Surrogate-model predictions

surrogate r²SCAN+rVV10 predicts that the CuAu(101)/N-ended Ta<sub>2</sub>N(11−21) interface (remark: this method has passed no lab check, and failed one on pairs that react) has an ideal work of separation of 1.98 J/m2.

surrogate r²SCAN+rVV10 predicts that Tl(10-10) (P6<sub>3</sub>/mmc)/TbPO<sub>4</sub>(110) (I4<sub>1</sub>/amd) (remark: this method failed a lab check: work of separation) has an ideal work of separation of 0.45 J/m2.

surrogate r²SCAN+rVV10 predicts that WC(10-10) (P-6m2)/HfIr<sub>3</sub>(111) (Pm-3m) has an ideal work of separation of 5.08 J/m2.

surrogate r²SCAN+rVV10 gives Ta(110) (Im-3m)/LaNbO<sub>4</sub>(110) (C2/c) (remark: this method failed a lab check: work of separation) an ideal work of separation of 1.32 J/m2.

surrogate r²SCAN+rVV10 predicts that TmIn<sub>3</sub>(111) (Pm-3m)/AlN(0001)B (P6<sub>3</sub>mc) (remark: this method failed a lab check: work of separation) has an ideal work of separation of 2.79 J/m2.

surrogate r²SCAN+rVV10 gives CoSn<sub>2</sub>(100) (I4/mcm)/ZnGeN<sub>2</sub>(100) (Pna2<sub>1</sub>) (remark: this method failed a lab check: work of separation) an ideal work of separation of 1.7 J/m2.

surrogate r²SCAN+rVV10 gives ZrGe(001) (Pnma)/CdS(10-10) (P6<sub>3</sub>mc) (remark: this method failed a lab check: work of separation) an ideal work of separation of 1.1 J/m2.

surrogate r²SCAN+rVV10 predicts that NbAs<sub>2</sub>(20-1) (C2/m)/Nb<sub>2</sub>GaC(0001) (P6<sub>3</sub>/mmc) has an ideal work of separation of 3.94 J/m2.

surrogate r²SCAN+rVV10 gives Ta(110) on CaMoO4(112) (scheelite structure) (remark: this method failed a lab check: a work of adhesion's change between two substrates) an ideal work of separation of 2.14 J/m2.

surrogate r²SCAN+rVV10 gives Co<sub>2</sub>B(110) (I4/mcm)/PtSb(10-10) (P6<sub>3</sub>/mmc) an ideal work of separation of 3.08 J/m2.

surrogate r²SCAN+rVV10 gives Pnma NiSi(001) on P6322 CaTa4O11(10-12) (remark: this method failed a lab check: work of separation) an ideal work of separation of 1.9 J/m2.

surrogate r²SCAN+rVV10 predicts that TaAs(101) (I4<sub>1</sub>md)/Ru(0001) (P6<sub>3</sub>/mmc) has an ideal work of separation of 3.99 J/m2.

surrogate r²SCAN+rVV10 predicts that the Au(111)/MoO<sub>3</sub>(100) interface (remark: this method failed a lab check: a work of adhesion's change between two substrates) has an ideal work of separation of 0.45 J/m2.

surrogate r²SCAN+rVV10 predicts that I4mm BaSrTi2O6(100) [perovskite (110)] on F-43m VFeSb(110) has an ideal work of separation of 1.9 J/m2.

surrogate r²SCAN+rVV10 gives R-3m PdCoO2(01-12) on P4/mbm Mo3B2(201) an ideal work of separation of 3.17 J/m2.

surrogate r²SCAN+rVV10 gives Ru(0001) on SnO2(100) (rutile structure) (remark: this method failed a lab check: a work of adhesion's change between two substrates) an ideal work of separation of 2 J/m2.

surrogate r²SCAN+rVV10 gives Fm-3m Ni(110) on P-3m1 Co2AlSi2(0001) an ideal work of separation of 4.79 J/m2.

surrogate r²SCAN+rVV10 predicts that Im-3m W(110) on C2/m Ni3Sn4(001) has an ideal work of separation of 3.54 J/m2.

surrogate r²SCAN+rVV10 gives I-42m V3S(110) on I4/mcm Hf2Si(001) an ideal work of separation of 3.53 J/m2.

surrogate r²SCAN+rVV10 gives ZrPtGe(100) (Pnma)/NbPd<sub>3</sub>(001) (I4/mmm) an ideal work of separation of 4.12 J/m2.

surrogate r²SCAN+rVV10 predicts that HfSiO<sub>4</sub>(100) (I4<sub>1</sub>/amd)/Mg<sub>3</sub>Nb<sub>6</sub>O<sub>11</sub>(01-12) (P-3m1) has an ideal work of separation of 1.53 J/m2.

surrogate r²SCAN+rVV10 predicts that Re(0001) on LiYF4(112) (scheelite structure) (remark: this method failed a lab check: a work of adhesion's change between two substrates) has an ideal work of separation of 0.6 J/m2.

surrogate r²SCAN+rVV10 predicts that VH<sub>2</sub>(110) (Fm-3m)/LiGa(111) (Fd-3m) has an ideal work of separation of 1.47 J/m2.

surrogate r²SCAN+rVV10 gives Pm-3m NbRh3(100) on P42/mnm TaO2(110) an ideal work of separation of 2.64 J/m2.

surrogate r²SCAN+rVV10 gives Sc<sub>5</sub>Si<sub>3</sub>(0001) (P6<sub>3</sub>/mcm)/Ir(111) (Fm-3m) an ideal work of separation of 4.62 J/m2.

surrogate r²SCAN+rVV10 gives I4/mmm Pr2O2Te(101) on Cmcm CaSO4(100) an ideal work of separation of 0.53 J/m2.

surrogate r²SCAN+rVV10 predicts that Ca(001) on Nb-ended NbB2(0001) (aluminium diboride structure) (remark: this method has passed no lab check, and failed one on pairs that react) has an ideal work of separation of 2.03 J/m2.

surrogate r²SCAN+rVV10 gives P213 PdGa(100) on Pna21 BiInO3(010) (remark: this method failed a lab check: work of separation) an ideal work of separation of 1.22 J/m2.

surrogate r²SCAN+rVV10 predicts that NdZn(100) (Pm-3m)/K<sub>2</sub>S<sub>3</sub>(010) (Cmc2<sub>1</sub>) (remark: this method failed a lab check: work of separation) has an ideal work of separation of 2.38 J/m2.

surrogate r²SCAN+rVV10 predicts that Pm-3m LuMg(110) on Fddd TiGe2(111) has an ideal work of separation of 2.65 J/m2.

surrogate r²SCAN+rVV10 predicts that Nb<sub>3</sub>Ge(110) (Pm-3n)/Ni(100) (Fm-3m) has an ideal work of separation of 4.54 J/m2.

surrogate r²SCAN+rVV10 gives Ta<sub>2</sub>B(001) (I4/mcm)/CoB(110) (Pnma) an ideal work of separation of 5.82 J/m2.